Machine-learning estimates, not calculations

{"compound": "Pm-3m CoAl(110)/P4/mmm MnIr(112)", "method": "ML-estimated r²SCAN+rVV10", "work of separation per unit area [J m-2]": 4}
{"compound": "P63/mmc RhTe(10-11)/Pnma SnSe(100)", "method": "ML-estimated r²SCAN+rVV10", "remark": "this method failed a lab check: work of separation", "work of separation per unit area [J m-2]": 0.5}
{"compound": "P42/nmc ZrO2(001)/Pm-3m CsPbCl3(100)", "method": "ML-estimated r²SCAN+rVV10", "work of separation per unit area [J m-2]": 0.4}
{"compound": "I-42d ZnSnAs2(110)/P63/mmc WS2(0001)", "method": "ML-estimated r²SCAN+rVV10", "work of separation per unit area [J m-2]": 0.2}
{"compound": "P6/mmm AlB2(0001)/Fm-3m Th(111)", "method": "ML-estimated r²SCAN+rVV10", "work of separation per unit area [J m-2]": 3.8}
{"compound": "Sr(111)/CuAl2-type Mo2B(101)", "method": "ML-estimated r²SCAN+rVV10", "remark": "this method has passed no lab check, and failed one on pairs that react", "interface separation energy [J m-2]": 2.3}
{"compound": "P4/mmm NbRu(110)/P63/mmc MoSe2(0001)", "method": "ML-estimated r²SCAN+rVV10", "remark": "this method failed a lab check: work of separation", "work of separation per unit area [J m-2]": 1.4}
{"compound": "P63mc InN(10-10)/Pnma Mg2SiO4(100)", "method": "ML-estimated r²SCAN+rVV10", "work of separation per unit area [J m-2]": 1.6}
{"compound": "P63/mmc RhTe(10-11)/I-4 Ni3P(110)", "method": "ML-estimated r²SCAN+rVV10", "work of separation per unit area [J m-2]": 2.3}
{"compound": "P-31c Ti6O(0001) on P-6m2 MoC(11-20)", "method": "ML-estimated r²SCAN+rVV10", "work of separation per unit area [J m-2]": 6}
{"compound": "I4/mmm In(101) on I41/amd BaCu2O2(100)", "method": "ML-estimated r²SCAN+rVV10", "remark": "this method failed a lab check: work of separation", "work of separation per unit area [J m-2]": 1}
{"compound": "P63/mmc Ti3SiC2(0001)/P-31m Ta2N(0001)", "method": "ML-estimated r²SCAN+rVV10", "work of separation per unit area [J m-2]": 6.2}
{"compound": "Fm-3m LuS(100)/Fm-3m PbTe(100)", "method": "ML-estimated r²SCAN+rVV10", "remark": "this method failed a lab check: work of separation", "work of separation per unit area [J m-2]": 1}
{"compound": "Rh(111)/FeSi-type RhSi(001)", "method": "ML-estimated r²SCAN+rVV10", "remark": "this method has passed no lab check, and failed one on pairs that react", "interface separation energy [J m-2]": 3.9}
{"compound": "R-3m RbYS2(0001)/Pmmm KAuO2(001)", "method": "ML-estimated r²SCAN+rVV10", "work of separation per unit area [J m-2]": 0}
{"compound": "Fd-3m SrPd2(111)/P6/mmm SrAg5(11-21)", "method": "ML-estimated r²SCAN+rVV10", "work of separation per unit area [J m-2]": 1.8}
{"compound": "P42/mnm MgF2(100)/C2/m Ga4GeO8(001)", "method": "ML-estimated r²SCAN+rVV10", "work of separation per unit area [J m-2]": 1.1}
{"compound": "Sb(0001)/α-MoB-type MoB(110)", "method": "ML-estimated r²SCAN+rVV10", "remark": "this method has passed no lab check, and failed one on pairs that react", "interface separation energy [J m-2]": 1.3}
{"compound": "Im-3m W(111)/Fm-3m ZrN(100)", "method": "ML-estimated r²SCAN+rVV10", "work of separation per unit area [J m-2]": 3}
{"compound": "P-3m1 Ge2Sb2Te5(0001)/R-3m B(01-12)", "method": "ML-estimated r²SCAN+rVV10", "work of separation per unit area [J m-2]": 2.1}
{"compound": "Fd-3m Lu2Sn2O7(110) on P2/c InNbO4(110)", "method": "ML-estimated r²SCAN+rVV10", "work of separation per unit area [J m-2]": 1.6}
{"compound": "R-3m Bi4Se3(0001)/P63/mmc Ti3AlC2(0001)", "method": "ML-estimated r²SCAN+rVV10", "work of separation per unit area [J m-2]": 3.1}
{"compound": "R-3m B6As(10-11) on I-42d ZnSnSb2(110)", "method": "ML-estimated r²SCAN+rVV10", "work of separation per unit area [J m-2]": 2.3}
{"compound": "Pmn21 WTe2(001) on Pm-3m YZn(110)", "method": "ML-estimated r²SCAN+rVV10", "work of separation per unit area [J m-2]": 1.2}